Machine-learning estimates, not calculations

According to ML-predicted hybrid DFT (HSE06), Mo on Ga's site next to interstitial Be in wurtzite GaN in P63mc (remark: shallow levels aren't counted) has a (4+/3+) defect level above the top of the valence band of 0.66 eV.
According to surrogate hybrid DFT (HSE06), the complex formed by Bi on a lattice site and Pd on a lattice site in silicon (remark: shallow levels aren't counted) has a (1+/0) defect level above the top of the valence band of 0.5 eV.
At the ML-hybrid DFT (HSE06) level, the complex formed by a S-on-O substitution and an Y-on-Hf substitution in monoclinic hafnium oxide in P2₁/c, no. 14 (remark: shallow levels aren't counted) shows a (3+/1+) defect level above the top of the valence band of 1.7 eV.
According to ML-DFT (r2SCAN), vacancy-assisted diffusion of substitutional Fe on C sites in silicon carbide in F-43m, no. 216 (3C, singly positive) has a migration barrier of 5.73 eV.
According to estimated hybrid DFT (HSE06), the complex formed by a Si-on-Zr substitution and Fe in an interstitial position in m-zirconia has a complex binding energy (positive means attraction) for Si(Zr) (q = +1) + Feᵢ (q = +3) → (Si(Zr)–Feᵢ) (q = +4) of 0.76 eV.
At the surrogate hybrid DFT (HSE06) level, F on O's site next to Li on Si's site in α-quartz SiO2 in P3221 (remark: shallow levels aren't counted) shows a (2+/1+) defect level above the top of the valence band of 0.42 eV.